Predictions of a model fitted to DFT

With ML-r²SCAN, we obtain for AlGaN2(10-10) contacted by LaH2 an interface energy of 0.46 J/m².
Calculations on InGaAs2(110) contacted by TiC with ML-r²SCAN yield an interface energy of 0.75 J/m².